Surrogate-model predictions for real and hypothetical materials:

We ran ML-r2SCAN+rVV10 on the BaSnO3(110)/BaPdS2(010) interface, coincidence cell 2 (remark: this method failed a lab check) and found that its ideal work of separation (W_sep) is 0.85 J/m^2.
We ran ML-r2SCAN+rVV10 on the PdTe(10-10)/SrZnO2(100) interface (remark: this method failed a lab check) and found that its ideal work of separation (W_sep) is 0.70 J/m^2.
When the hexagonal BN(0001)/CuInSe2(101) interface is calculated with ML-r2SCAN+rVV10 (remark: this method failed a lab check), the ideal work of separation (W_sep) is 0.23 J/m^2.
When the Sc2Te3(001)/cubic BaSiO3(110) interface is calculated with ML-r2SCAN+rVV10 (remark: this method failed a lab check), the ideal work of separation (W_sep) is 1.01 J/m^2.
When Fm-3m HfN(100) on P-3m1 Rb2PtC2(10-10) is calculated with ML-r2SCAN+rVV10 (remark: this method failed a lab check), the ideal work of separation (W_sep) is 0.36 J/m^2.
When Fm-3m CaF2(110) on I4/mmm Ca4P2O(001) is calculated with ML-r2SCAN+rVV10 (remark: this method failed a lab check), the ideal work of separation (W_sep) is 0.86 J/m^2.
We ran ML-r2SCAN+rVV10 on Fm-3m SrF2(110) on Pm-3m BaSnO3(100) (remark: this method failed a lab check) and found that its ideal work of separation (W_sep) is 1.10 J/m^2.
When the V(110)/InGaN2(010) [wurtzite (10-10)] interface is calculated with ML-r2SCAN+rVV10 (remark: this method failed a lab check), the ideal work of separation (W_sep) is 3.85 J/m^2.
When P42/mnm IrO2(100) on P63mc CdS(10-10) is calculated with ML-r2SCAN+rVV10 (remark: this method failed a lab check), the ideal work of separation (W_sep) is 1.22 J/m^2.
We ran ML-r2SCAN+rVV10 on the Nb4AlC3(0001)/WC(10-10) interface (remark: this method failed a lab check) and found that its ideal work of separation (W_sep) is 5.76 J/m^2.
We ran ML-r2SCAN+rVV10 on the Ho2O2Se(0001)/AgInS2(101) interface (remark: this method failed a lab check) and found that its ideal work of separation (W_sep) is 0.63 J/m^2.
We ran ML-r2SCAN+rVV10 on the AlAs(110)/SrCaGe(100) interface (remark: this method failed a lab check) and found that its ideal work of separation (W_sep) is 0.98 J/m^2.
When I41/amd Sn(100) on P63/mmc Hf(0001) is calculated with ML-r2SCAN+rVV10 (remark: this method failed a lab check), the ideal work of separation (W_sep) is 2.88 J/m^2.
When the LiF(100)/CuAlTe2(001) interface is calculated with ML-r2SCAN+rVV10 (remark: this method failed a lab check), the ideal work of separation (W_sep) is 0.12 J/m^2.
We ran ML-r2SCAN+rVV10 on the LaPt2(100)/ScPdSb(110) interface (remark: this method failed a lab check) and found that its ideal work of separation (W_sep) is 2.26 J/m^2.
We ran ML-r2SCAN+rVV10 on the MnSb(10-10)/Nb4AlC3(0001) interface (remark: this method failed a lab check) and found that its ideal work of separation (W_sep) is 2.63 J/m^2.
When Fm-3m Rb2SnCl6(100) on Fm-3m Ag(111) is calculated with ML-r2SCAN+rVV10 (remark: this method failed a lab check), the ideal work of separation (W_sep) is 0.38 J/m^2.
When Cmcm SnSe(010) on P3121 Te(10-10) is calculated with ML-r2SCAN+rVV10 (remark: this method failed a lab check), the ideal work of separation (W_sep) is 0.37 J/m^2.
We ran ML-r2SCAN+rVV10 on the RuO2(100)/CuAl(11-2) interface, coincidence cell 4 (remark: this method failed a lab check) and found that its ideal work of separation (W_sep) is 3.32 J/m^2.
When P-62m SrP(10-10) on P-421m BaSe3(100) is calculated with ML-r2SCAN+rVV10 (remark: this method failed a lab check), the ideal work of separation (W_sep) is 1.40 J/m^2.
When the MgAl2O4(110)/TiS2(0001) interface is calculated with ML-r2SCAN+rVV10 (remark: this method failed a lab check), the ideal work of separation (W_sep) is 0.36 J/m^2.
When Im-3m Cr(110) on Fd-3m Ag2MoO4(110) is calculated with ML-r2SCAN+rVV10 (remark: this method failed a lab check), the ideal work of separation (W_sep) is 2.94 J/m^2.
When Fm-3m Pt(111) on Cmc21 MoN2(111) is calculated with ML-r2SCAN+rVV10 (remark: this method failed a lab check), the ideal work of separation (W_sep) is 3.08 J/m^2.
When the SiB3(100)/Ta2O5(100) interface is calculated with ML-r2SCAN+rVV10 (remark: this method failed a lab check), the ideal work of separation (W_sep) is 2.11 J/m^2.
When the LuIr2(111)/Pd13Te3(100) interface is calculated with ML-r2SCAN+rVV10 (remark: this method failed a lab check), the ideal work of separation (W_sep) is 4.04 J/m^2.
We ran ML-r2SCAN+rVV10 on the Xe(110)/SrZnO2(101) interface, coincidence cell 2 (remark: this method failed a lab check) and found that its ideal work of separation (W_sep) is 0.17 J/m^2.
We ran ML-r2SCAN+rVV10 on P212121 BaSiO3(001) on P63mc ZnO(11-20) (remark: this method failed a lab check) and found that its ideal work of separation (W_sep) is 1.06 J/m^2.
We ran ML-r2SCAN+rVV10 on the LaOF(001)/BaBr2(100) interface (remark: this method failed a lab check) and found that its ideal work of separation (W_sep) is 0.80 J/m^2.
When Fm-3m Ni(110) on P63/mmc Ru(0001) is calculated with ML-r2SCAN+rVV10 (remark: this method failed a lab check), the ideal work of separation (W_sep) is 4.72 J/m^2.
We ran ML-r2SCAN+rVV10 on the cubic ZnS(110)/BaGeF6(11-20) interface (remark: this method failed a lab check) and found that its ideal work of separation (W_sep) is 0.31 J/m^2.
When Fm-3m CaS(100) on Fd-3m ZnAl2O4(110) is calculated with ML-r2SCAN+rVV10 (remark: this method failed a lab check), the ideal work of separation (W_sep) is 0.98 J/m^2.
We ran ML-r2SCAN+rVV10 on the Ac(100)/BiGaO3(001) interface (remark: this method failed a lab check) and found that its ideal work of separation (W_sep) is 2.64 J/m^2.